Approximate values from a learned model for real and hypothetical materials (not calculations):

ML-r²SCAN predicts that orthorhombic Nb14PbSb (space group Cmmm, no. 65) has an rms band velocity at the Fermi level of 3.64 ×10⁵ m/s. ML-r²SCAN gives tetragonal LaAuAl (space group P4/nmm, no. 129) an rms band velocity at the Fermi level of 4.34 ×10⁵ m/s. ML-r²SCAN+rVV10 gives cubic Ba6Bi2NTe (space group Fm-3m, no. 225) an rms band velocity at the Fermi level of 4.39 ×10⁵ m/s. ML-r²SCAN predicts that hexagonal Y5Mg18Fe13 (space group P-62m, no. 189) has an rms band velocity at the Fermi level of 2.28 ×10⁵ m/s. ML-r²SCAN gives monoclinic S3Ti2In4 (space group C2/m, no. 12) an rms band velocity at the Fermi level of 4.05 ×10⁵ m/s. ML-r²SCAN gives orthorhombic PrMg10ScCo2Ag2 (space group Fmmm, no. 69) an rms band velocity at the Fermi level of 3.86 ×10⁵ m/s. ML-r²SCAN gives MnPd8Au2 (space group P3m1) an rms band velocity at the Fermi level of 3.52 ×10⁵ m/s. ML-r²SCAN gives Y8MgZn3Sn8 (space group Ibca) an rms band velocity at the Fermi level of 3.40 ×10⁵ m/s. ML-r²SCAN predicts that CuRhAu (space group P3m1) has an rms band velocity at the Fermi level of 5.32 ×10⁵ m/s. ML-r²SCAN predicts that tetragonal Sc5AlAg4 (space group P4/mmm, no. 123) has an rms band velocity at the Fermi level of 4.32 ×10⁵ m/s. ML-r²SCAN gives orthorhombic La6Ag5Bi (space group Immm, no. 71) an rms band velocity at the Fermi level of 2.81 ×10⁵ m/s. ML-r²SCAN predicts that orthorhombic ScZnAl (space group Pnma, no. 62) has an rms band velocity at the Fermi level of 4.10 ×10⁵ m/s. ML-r²SCAN+rVV10 predicts that hexagonal La6CoTe2 (space group P-62m, no. 189) has an rms band velocity at the Fermi level of 2.16 ×10⁵ m/s. ML-r²SCAN gives rhombohedral Hf4Zn3Al (space group R-3, no. 148) an rms band velocity at the Fermi level of 2.87 ×10⁵ m/s. ML-r²SCAN gives PrCr2P2 (space group I4/mmm) an rms band velocity at the Fermi level of 3.47 ×10⁵ m/s. ML-r²SCAN gives Sc2RhNi (space group P4/mmm) an rms band velocity at the Fermi level of 5.90 ×10⁵ m/s. ML-r²SCAN gives Mg2PdBi2 (space group Ibam) an rms band velocity at the Fermi level of 6.03 ×10⁵ m/s. ML-r²SCAN predicts that orthorhombic HgSi2 (space group Cmce, no. 64) has an rms band velocity at the Fermi level of 7.12 ×10⁵ m/s. ML-r²SCAN gives triclinic Y35Ti5Be8In32 (space group P-1, no. 2) an rms band velocity at the Fermi level of 2.13 ×10⁵ m/s. ML-r²SCAN predicts that tetragonal V2RuBe2 (space group P4/mbm, no. 127) has an rms band velocity at the Fermi level of 2.90 ×10⁵ m/s. ML-r²SCAN gives tetragonal Sc2NbPt9 (space group P4/mmm, no. 123) an rms band velocity at the Fermi level of 4.09 ×10⁵ m/s. ML-r²SCAN gives hexagonal La3Zn4FeNi2Pt (space group P-6m2, no. 187) an rms band velocity at the Fermi level of 2.74 ×10⁵ m/s. ML-r²SCAN gives tetragonal Ba7Ga10Rh4Au5 (space group P4/mmm, no. 123) an rms band velocity at the Fermi level of 4.00 ×10⁵ m/s. ML-r²SCAN+rVV10 predicts that Pt17Te31 (space group P3m1) has an rms band velocity at the Fermi level of 4.92 ×10⁵ m/s. ML-r²SCAN gives monoclinic YScCr2Sn2C (space group Cm, no. 8) an rms band velocity at the Fermi level of 2.86 ×10⁵ m/s. ML-r²SCAN predicts that orthorhombic LaNi5As2 (space group Immm, no. 71) has an rms band velocity at the Fermi level of 2.52 ×10⁵ m/s. ML-r²SCAN predicts that monoclinic SrCa6Cu (space group C2/c, no. 15) has an rms band velocity at the Fermi level of 3.39 ×10⁵ m/s. ML-r²SCAN+rVV10 gives trigonal Nb8Cu7C4Se3S8 (space group P3m1, no. 156) an rms band velocity at the Fermi level of 3.71 ×10⁵ m/s. ML-r²SCAN predicts that Rh7Ti (space group Fm-3m) has an rms band velocity at the Fermi level of 5.74 ×10⁵ m/s. ML-r²SCAN predicts that monoclinic HfZn3IrPd3Au8 (space group Pm, no. 6) has an rms band velocity at the Fermi level of 5.84 ×10⁵ m/s. ML-r²SCAN predicts that monoclinic ZrLu4N (space group C2/c, no. 15) has an rms band velocity at the Fermi level of 2.02 ×10⁵ m/s. ML-r²SCAN predicts that Y2CuZn (space group P4/mmm) has an rms band velocity at the Fermi level of 4.76 ×10⁵ m/s.